At the ML-r2SCAN+U level, Mg6CoP6W12O48 (P21/c, No. 14) shows an equivalent Debye temperature for the first phonon frequency moment of 840 K.

According to ML-DFT-r2SCAN, Ti2FePtSb2 (I-42d, No. 122) has an equivalent Debye temperature for the first phonon frequency moment of 366 K.